Output of a DFT surrogate for real and hypothetical materials (not simulated directly):

NbIrTe$_4$ bilayer
functional: ML-r2SCAN+rVV10
remark: this method failed a lab check
work of adhesion (W$_{ad}$): 0.36 J/m²